Q: What does ML-r2SCAN meta-GGA give for Al₆Zn₆In₃Si₃Sn [P3m1]?
A: The predicted band gap is 0.0 eV.